Machine-learning estimates, not calculations

[estimated r2SCAN+rVV10] P4/mmm FePd(101) on Cmcm CaAg(010): work of separation = 2.4 J/m²
[estimated r2SCAN+rVV10] P-3m1 Ta2C(01-11) on Cmcm FeAl6(001): work of separation = 3.1 J/m²
[estimated r2SCAN+rVV10] marcasite-type NiSb2(010)/cubic Rb2Te(111) interface (remark: this method failed a lab check: work of separation): work of separation = 0.4 J/m²
[estimated r2SCAN+rVV10] tetragonal TaP(101)/rhombohedral RbDyO2(0001) interface (remark: this method failed a lab check: work of separation): work of separation = 0.6 J/m²
[estimated r2SCAN+rVV10] hexagonal Ti2AlC(0001)/hexagonal PrBr3(11-20) interface (remark: this method failed a lab check: work of separation): work of separation = 1.3 J/m²
[estimated r2SCAN+rVV10] cubic ScAuSn(110)/cubic LiBr(110) interface: work of separation = 0.7 J/m²
[estimated r2SCAN+rVV10] Chevrel-phase Mo3Te4(10-11)/trigonal Ti3O(10-10) interface: work of separation = 2.2 J/m²
[estimated r2SCAN+rVV10] Pa-3 PdAs2(111) on P63/mmc Nb2GaC(0001): work of separation = 3.9 J/m²
[estimated r2SCAN+rVV10] hcp Tl(0001)/orthorhombic PtGe2(110) interface: work of separation = 1 J/m²
[estimated r2SCAN+rVV10] trigonal SrZn2As2(0001)/tetragonal CdSnAs2(110) interface: work of separation = 0.6 J/m²
[estimated r2SCAN+rVV10] tetragonal Ta2Si(112)/fcc Co(111) interface: work of separation = 4.6 J/m²
[estimated r2SCAN+rVV10] cubic Ge(100)/orthorhombic Sr3P4(110) interface: work of separation = 1.2 J/m²
[estimated r2SCAN+rVV10] trigonal SiTe2(01-11)/perovskite Ti3AlC(100) interface: work of separation = 2.1 J/m²
[estimated r2SCAN+rVV10] orthorhombic W2C(111)/monoclinic Te2O5(100) interface (remark: this method failed a lab check: work of separation): work of separation = 3.6 J/m²
[estimated r2SCAN+rVV10] cubic CdF2(111)/rhombohedral CrGeTe3(0001) interface: work of separation = 0.4 J/m²
[estimated r2SCAN+rVV10] tetragonal WB(001)/CsCl-type HoHg(100) interface: work of separation = 3.5 J/m²
[estimated r2SCAN+rVV10] Pm-3m ScRh3(111) on Pm-3m VIr3(111): work of separation = 5.6 J/m²
[estimated r2SCAN+rVV10] LaB6(111) (calcium hexaboride type) covered by Sr(111) (remark: this method has passed no lab check, and failed one on pairs that react): work of separation = 1.4 J/m²
[estimated r2SCAN+rVV10] perovskite SrBiO3(011)/hexagonal Ba4Ta2O9(0001) interface: work of separation = 1.2 J/m²
[estimated r2SCAN+rVV10] cubic LaB6(111)/hexagonal Si3N4(10-10) interface (remark: this method failed a lab check: work of separation): work of separation = 1.9 J/m²
[estimated r2SCAN+rVV10] cubic LaRu2(111)/hexagonal Nb2AlC(0001) interface: work of separation = 3.3 J/m²
[estimated r2SCAN+rVV10] cubic Nb3Al2C(110)/tetragonal FeNi(100) interface: work of separation = 3.9 J/m²
[estimated r2SCAN+rVV10] cubic La(111)/monoclinic Ir4Si5(10-1) interface: work of separation = 3.4 J/m²
[estimated r2SCAN+rVV10] cubic HoTl(100)/rock-salt NiO(100) interface (remark: this method failed a lab check: work of separation): work of separation = 1.9 J/m²